# Estimates from a network trained on simulations for known or invented materials (not simulated directly)

With ML-r²SCAN, we obtain for orthorhombic KTmGeO₄ in Pnma a mean vibrational frequency of 336 cm⁻¹.
With ML-HSE06, we obtain for tetragonal calcium magnesium tungstate (Ca₂MgWO₆) in I4/m a sub-gap reflectivity R of 0.107.
Calculations on hexagonal barium carbide BaC₆ in P6₃/mmc with ML-r²SCAN yield a transverse contraction ratio of 0.236.
Calculations on triclinic ErTi₃BIr in P1 with ML-r²SCAN (remark: 4f moments left out) yield a magnitude of the spin polarisation of the Fermi-level density of states of 1.6 %.